Surrogate-model predictions for known or invented materials.

Q: What does ML-r2SCAN+U+rVV10 give for monoclinic RbCo2Se6 (C2)?
A: The predicted fundamental gap including spin–orbit effects is 0.57 eV.